Formula	Method	Remark	Conduction band step from In0.375Ga0.625As0.5625Sb0.4375 to In0.625Ga0.375P [eV]
junction between In0.375Ga0.625As0.5625Sb0.4375 and In0.625Ga0.375P on InP(001)	ML-HSE06+SOC	this method failed a lab check	0.15